Surrogate-model predictions

{"formula": "monoclinic HfO2", "sg": "P21/c", "case": "Na substituting for Hf next to one Mo atom in place of a host Hf atom", "xc": "ML-predicted HSE06", "remark": "shallow levels aren't counted", "-3/-4 thermodynamic level (from VBM) [eV]": 5.32}